Machine-learning estimates, not calculations

| Formula | Functional | Interface separation energy [J/m²] |
|---|---|---|
| molybdenum diphosphide (010) (Cmc2_1)/Ti8C5(01-15) (R-3m) junction | ML-predicted r2SCAN+rVV10 | 2.83 |